Learned estimates of DFT results for known or invented materials (not first-principles results)

Calculations on Mg2Zr2Hg (P-3, no. 147) with ML-r2SCAN meta-GGA yield a ħω_p of 3.0 eV. With ML-r2SCAN meta-GGA, we obtain for CeMg3Si2 (C2/m, no. 12) a ħω_p of 2.0 eV. With ML-r2SCAN meta-GGA, we obtain for Ba3Mg4Pt2 (C2/m, no. 12) a ħω_p of 2.9 eV. With ML-r2SCAN meta-GGA, we obtain for Ti5Co6Ni (Immm, no. 71) a ħω_p of 2.6 eV. Calculations on Hf5In3 (P63/mcm, no. 193) with ML-r2SCAN meta-GGA yield a ħω_p of 2.3 eV. Calculations on Zr5Ga (P4/mmm, no. 123) with ML-r2SCAN meta-GGA yield a ħω_p of 3.9 eV. Calculations on YGe2 (P6/mmm, no. 191) with ML-r2SCAN meta-GGA yield a ħω_p of 6.6 eV. Calculations on Ca2Pd2Pt6Sb (Amm2) with ML-r2SCAN meta-GGA yield a ħω_p of 3.6 eV. Calculations on Mg7As (P-6m2, no. 187) with ML-r2SCAN meta-GGA yield a ħω_p of 4.9 eV. Calculations on ZrTaMn (Imma, no. 74) with ML-r2SCAN meta-GGA yield a ħω_p of 2.9 eV. With ML-r2SCAN meta-GGA, we obtain for Al12Fe4Ni5B8W2 (P-62m, no. 189) a ħω_p of 2.0 eV. Calculations on YNi5Pt6 (Cmmm, no. 65) with ML-r2SCAN meta-GGA yield a ħω_p of 4.6 eV. With ML-r2SCAN meta-GGA, we obtain for BaSrMn (R3m) a ħω_p of 1.6 eV. With ML-r2SCAN+rVV10, we obtain for Rb6TaAs4 (P63mc) a ħω_p of 0.9 eV. With ML-r2SCAN+rVV10, we obtain for InSiTe (P4/nmm) a ħω_p of 4.2 eV. With ML-r2SCAN meta-GGA, we obtain for Co4Mo6Pd5Pt6 (I4mm, no. 107) a ħω_p of 3.4 eV.